Estimates, from a fitted model

Columns: ML-estimated bulk modulus K [gigapascals]; ML-estimated Young modulus [GPa]
Cu2CeP2 | 96 134
Au2Fe | 152 115
W2IrF16 | 17.9 27.1
Zn2(BO3)(OH)·H2O | 60 66
NbPO (P21/c) | 216 254
BaNiV2O7 | 58 87
BiZn2PO6 | 87 103
Mg0.08Ca0.92N | 72 99
LuO9Cl3 | 27.2 34.8
Hg5F2O4 | 77 45.1
Al2Cu3Si6O18 | 94 129
BiI0.2Br0.8 | 20.1 19.9
Nb3Sn0.855Si0.045 | 162 123
Ta2Hf | 147 117
ZnMgGe2O6 | 130 173
Sb2P2Ir2S11 | 34.2 49.3
Rb2CeP2O8 | 47.3 64
CS | 4.15 6.7
CoIr3 (Pnma) | 311 422
Pt0.33VS0.2O1.8 | 176 166
Na9BAs4 | 23.7 29.1
Zn0.3Pb0.7S | 37.3 48.7
Ba2TeSe | 36.1 51
TiC0.784N0.196 | 250 485